Approximate values from a learned model for materials that may not exist (not calculations):

* MgIr2Au4 (space group P42/mnm): ML-r²SCAN reflectivity at 550 nm 58.5 %
* Ba$_3$FeO$_7$Ti (space group I4mm): ML-r2SCAN+U reflectivity at 550 nm 17.2 %
* Ag$_4$InSb$_3$Sr$_2$ (space group P$\bar{4}$m2): ML-r²SCAN reflectivity at 550 nm 41.6 %
* Pt$_2$Si$_2$Tb (space group I4/mmm): ML-r²SCAN reflectivity at 550 nm 47.9 %
* ScZr3C2Bi2 (space group P3m1): ML-r²SCAN reflectivity at 550 nm 49.3 %
* AlCu$_2$MgPd (space group I$\bar{4}$m2): ML-r²SCAN reflectivity at 550 nm 63.2 %
* La$_3$Ni$_2$Te$_9$ (space group Immm): ML-r²SCAN reflectivity at 550 nm 41.1 %
* Hf$_2$Ni$_7$ (space group P$\bar{3}$1m): ML-r²SCAN reflectivity at 550 nm 59.4 %